Estimated by a model fitted to DFT

{"formula": "Ge", "sg": "Fd-3m, No. 227", "case": "diffusion of interstitial potassium, diamond-cubic, singly positive", "xc": "ML-r2SCAN meta-GGA", "migration barrier [eV]": 1.29}
{"formula": "c-Si", "case": "O_Si-H_i complex", "xc": "estimated HSE06 hybrid DFT", "remark": "shallow levels aren't counted", "(0/−1) CTL above the VBM [eV]": 1.11}
{"formula": "zinc-blende InP", "sg": "F-43m", "case": "Be on In's site next to Cu on In's site", "xc": "surrogate HSE06 hybrid DFT", "binding energy (energy released on pairing) for Be_In^-1 + Cu_In^-2 -> (Be_In-Cu_In)^-3 [eV]": -0.57}
{"formula": "h-BN", "case": "Sb_B-Va_N complex", "xc": "ML-estimated HSE06 hybrid DFT", "binding energy (energy released on pairing) for Sb_B^0 + Va_N^0 -> (Sb_B-Va_N)^0 [eV]": 4.82}
{"formula": "low quartz (SiO2)", "case": "Al_Si-Sc_Si complex", "xc": "surrogate HSE06 hybrid DFT", "binding energy (energy released on pairing) for neutral pair from neutral constituents [eV]": 0.74}
{"formula": "YF3", "sg": "Pnma, No. 62", "case": "diffusion of interstitial tin, orthorhombic, net charge +4", "xc": "ML-r2SCAN meta-GGA", "migration barrier [eV]": 2.02}
{"formula": "HfO2", "sg": "Pca21", "case": "Cd on Hf's site next to interstitial Cu", "xc": "surrogate HSE06 hybrid DFT", "binding energy (energy released on pairing) for Cd_Hf^-1 + Cu_i^+2 -> (Cd_Hf-Cu_i)^+1 [eV]": 1.25}
{"formula": "YOF", "sg": "R-3m, No. 166", "case": "diffusion of interstitial tungsten, rhombohedral, singly positive", "xc": "surrogate r2SCAN meta-GGA", "migration barrier [eV]": 1.84}
{"formula": "rutile TiO2", "case": "C_Ti-Cu_i complex", "xc": "ML-estimated HSE06 hybrid DFT", "remark": "shallow levels aren't counted", "(+4/+3) CTL above the VBM [eV]": 0.27}
{"formula": "monoclinic ZrO2", "sg": "P21/c, No. 14", "case": "In_Zr-Zn_Zr complex", "xc": "ML-predicted HSE06 hybrid DFT", "binding energy (energy released on pairing) for Fermi level in the middle of the gap [eV]": -0.22}
{"formula": "BAs", "sg": "F-43m", "case": "Re migration by the vacancy mechanism, zinc-blende, on B's site, paired with a vacancy of B, charge 0", "xc": "ML-predicted HSE06 hybrid DFT", "migration barrier [eV]": 3.74}
{"formula": "4H-SiC", "case": "Au_C-Mn_i complex", "xc": "estimated HSE06 hybrid DFT", "binding energy (energy released on pairing) for Au_C^-2 + Mn_i^0 -> (Au_C-Mn_i)^-2 [eV]": 1.94}